Machine-learning estimates for materials that may not exist (not first-principles results)

ML-r2SCAN+rVV10 run on Sr3Ga7Ru3Rh10 (Cmmm), (221) surface finished: work function = 3.94 eV
ML-r2SCAN meta-GGA run on Eu2Ca(101) surface (No. 62) finished: work function = 2.76 eV
ML-r2SCAN meta-GGA run on Hf3IrN(130) surface (No. 63) finished: work function = 4.03 eV
ML-r2SCAN meta-GGA run on Br2Co3ZnGe4(101) surface (No. 132) finished: work function = 4.64 eV